Machine-learning estimates, not calculations

ML-estimated r2SCAN+rVV10 predicts that an Ir(001)/anti-CdI2-type Ta₂C(0001) stack (remark: this method has passed no lab check, and failed one on pairs that react) has an ideal work of separation of 7.4 J/m².
ML-estimated r2SCAN+rVV10 predicts that trigonal PtSe₂(0001) on top of tetragonal Sn(100) has an ideal work of separation of 0.6 J/m².
ML-estimated r2SCAN+rVV10 gives tetragonal CuAu(101) on top of orthorhombic RuB₂(001) an ideal work of separation of 3.1 J/m².
ML-estimated r2SCAN+rVV10 predicts that an Y(0001)/V-terminated A15-type V₃Si(001) stack (remark: this method has passed no lab check, and failed one on pairs that react) has an ideal work of separation of 3.1 J/m².
ML-estimated r2SCAN+rVV10 predicts that P6/mmm NdGa2(0001) on R-3m Sb2Te2Se(0001) (remark: this method failed a lab check: work of separation) has an ideal work of separation of 1.8 J/m².
ML-estimated r2SCAN+rVV10 predicts that rhombohedral ZnSnF₆(011̄2) on top of orthorhombic BiVO₄(010) has an ideal work of separation of 0.7 J/m².
ML-estimated r2SCAN+rVV10 predicts that orthorhombic TiB(001) on top of cubic Pd₁₆S₇(110) has an ideal work of separation of 4 J/m².
ML-estimated r2SCAN+rVV10 gives cubic TmAu(100) on top of tetragonal Ti₂N(111) an ideal work of separation of 3.3 J/m².
ML-estimated r2SCAN+rVV10 predicts that hexagonal Hf(0001) on top of hexagonal Ta₂GaC(0001) has an ideal work of separation of 5.3 J/m².
ML-estimated r2SCAN+rVV10 predicts that F-43m GaP(110) on I-42d CuGaS2(101) has an ideal work of separation of 0.8 J/m².
ML-estimated r2SCAN+rVV10 gives P6/mmm BaAg5(0001) on I4/mmm ZrH2(101) an ideal work of separation of 1.8 J/m².
ML-estimated r2SCAN+rVV10 predicts that orthorhombic OsSb₂(010) on top of orthorhombic Te₂SO₇(010) has an ideal work of separation of 0.3 J/m².
ML-estimated r2SCAN+rVV10 gives Fd-3m LaNi2(111) on Pm-3m Ba3SnO(111) an ideal work of separation of 1.4 J/m².
ML-estimated r2SCAN+rVV10 gives trigonal Ta₂C(0001) on top of trigonal Nd₂O₂Se(0001) (remark: this method failed a lab check: work of separation) an ideal work of separation of 2.1 J/m².
ML-estimated r2SCAN+rVV10 predicts that Fm-3m PtSn2(111) on P-3m1 Ni2In3(0001) has an ideal work of separation of 2.2 J/m².
ML-estimated r2SCAN+rVV10 predicts that P6/mmm CoSn(0001) on P63/mmc MgMoN2(10-10) (remark: this method failed a lab check: work of separation) has an ideal work of separation of 2 J/m².
ML-estimated r2SCAN+rVV10 predicts that I4/mcm Co2B(101) on P4/nmm HfSiS(001) has an ideal work of separation of 1.5 J/m².
ML-estimated r2SCAN+rVV10 predicts that Pm-3m ZrRu(110) on P4/mmm TaRu(110) has an ideal work of separation of 4.7 J/m².
ML-estimated r2SCAN+rVV10 gives Fm-3m CaS(100) on F-43m BeTe(100) an ideal work of separation of 0.9 J/m².
ML-estimated r2SCAN+rVV10 gives cubic SrHg(111) on top of tetragonal TiAl₃(101) an ideal work of separation of 1.9 J/m².
ML-estimated r2SCAN+rVV10 gives orthorhombic CrB₄(001) on top of tetragonal Bi₂O₂Te(112) (remark: this method failed a lab check: work of separation) an ideal work of separation of 1.3 J/m².
ML-estimated r2SCAN+rVV10 predicts that P63/m Nb3Se4(10-10) on Pm-3m BaZrO3(110) (remark: this method failed a lab check: work of separation) has an ideal work of separation of 1.2 J/m².
ML-estimated r2SCAN+rVV10 predicts that cubic Cu(110) on top of cubic TiN(100) has an ideal work of separation of 1.7 J/m².
ML-estimated r2SCAN+rVV10 gives I4/mmm ZrH2(101) on P-6m2 MoP(10-11) an ideal work of separation of 3.1 J/m².